Estimates, from a fitted model

ML-estimated formation enthalpy [eV/atom]
W3CuFeO11: -1.95
HfBaP2O8: -3.21
IrFeTi2: -0.62
Cd0.92Zn0.08O: -1.36
AuS (No. 12): -0.04
TeS: 0.00
Rb2SnF6: -2.97
LiIO2F2: -1.52
Ba2AsCl: -1.92
PrV6BrO16: -2.51
NaCu2Te2: -0.41
V2TiO7: -2.61
Ge5C4O: 0.06
Ru3Li2Se7: -0.65
Ag3K2Sb3O7: -1.21
ZrF3: -3.64
CoP2O4 (No. 135): -1.89
Cs2Os: 0.27
F2H2MgO: -2.45
Ho2Te3: -1.56
FeMn: -0.03
CaFe(GeO3)2: -2.22
LaKH4: -0.51